Compound & Symmetry & System & Method & Remark & Defect formation energy at mid-gap [eV] \\
\hline
Ge3 Mo1 S8 & No. 187 & S vacancy, at the defect's most favorable μ limit & ML-r²SCAN+rVV10 with HSE06 band edges & further charges may be stable & 1.13 \\
ZnGeO3 & C2/c & interstitial Zn, in the growth that favours it most & ML-r²SCAN with HSE06 band edges & further charges may be stable & 0.25 \\